Estimates, from a fitted model

Columns: ML-estimated band gap [eV]; ML-estimated thermal conductivity κ [W/(cm K)]; ML-estimated shear modulus [GPa]; ML-estimated Debye temperature θ_D [K]
CoMg0.94Ba0.06V4O8 = 1.14 0.049 62 533
Ga1.95Ag0.05Se2.95 = 2.12 0.019 22.0 239
HfZnN2 (No. 129) = 2.54 0.061 92 414
Na3ZnFe5O10 = 1.88 0.044 43.8 478
Hf0.2Zr0.8NF = 2.93 0.035 82 469
Ba0.41Sr0.6AgSb = 0.69 0.015 28.2 219
NaGeRh3S7 = 1.23 0.036 34.0 303
Ba2Zn3As1.9P0.1O2 = 1.25 0.018 40.3 272